Estimated by a model fitted to DFT

{"formula": "HfO2", "sg": "Pca21, orthorhombic", "case": "Sr_Hf–Se_O pair", "xc": "ML-HSE06", "remark": "shallow levels aren't counted", "E(0/+2) - E_VBM [eV]": 1.72}